Estimates for ideal, clean interfaces

| crystal | theory | remark | W_sep [J/m²] |
|---|---|---|---|
| F4̄3m GaP(110)/Fddd Sc₂S₃(001) stack | surrogate r²SCAN+rVV10 | - | 1.2 |
| Fm3̄m YB₁₂(110)/P2/c InNbO₄(110) stack | surrogate r²SCAN+rVV10 | this method failed a lab check: work of separation | 2.45 |
| Pm-3m NiAl(110) on Ia-3 Sc2O3(110) | surrogate r²SCAN+rVV10 | this method failed a lab check: work of separation | 1.24 |
| P4/nmm Ba2OTe(001) on Fm-3m CsF(110) | surrogate r²SCAN+rVV10 | - | 0.31 |
| Pm-3m BaSnO3(110) on Cmce KO(110) | surrogate r²SCAN+rVV10 | - | 0.83 |
| C2/m Sr₂Ru₃O₁₀(101̄)/Fm3̄m CdF₂(110) stack | surrogate r²SCAN+rVV10 | this method failed a lab check: work of separation | 1.19 |
| P6₃/mmc TiSe(101̄0)/Fm3̄m ZrN(100) stack | surrogate r²SCAN+rVV10 | - | 0.93 |
| Fm3̄m SrF₂(111)/Fm3̄m TbN(100) stack | surrogate r²SCAN+rVV10 | - | 0.61 |
| Fm-3m Ir2P(111) on P63/mmc Co(10-11) | surrogate r²SCAN+rVV10 | - | 3.52 |
| P6₃/mmc Mo₂GaC(101̄2)/Pmn2₁ Cu₂ZnSiS₄(010) stack | surrogate r²SCAN+rVV10 | this method failed a lab check: work of separation | 1.32 |
| Pbam Ru₅Si₃(010)/P3̄m1 Ge₂As₂Te₅(0001) stack | surrogate r²SCAN+rVV10 | this method failed a lab check: work of separation | 1.46 |
| Nb(110) on Si-ended Mo3Si(110) (A15 structure) | surrogate r²SCAN+rVV10 | this method has passed no lab check, and failed one on pairs that react | 4.11 |
| P6₃/mmc Ti₂AlC(0001)/Pnma LaYO₃(110) stack | surrogate r²SCAN+rVV10 | this method failed a lab check: work of separation | 2.41 |
| I4₁/amd Sn(110)/P3₁21 BaZnO₂(101̄0) stack | surrogate r²SCAN+rVV10 | this method failed a lab check: work of separation | 1.07 |
| P4₂/mnm MoO₂(100)/P6/mmm YB₂(112̄0) stack | surrogate r²SCAN+rVV10 | - | 2.12 |
| Pm-3m CuAu3(100) on Pnma Ir2Si(100) | surrogate r²SCAN+rVV10 | - | 3.55 |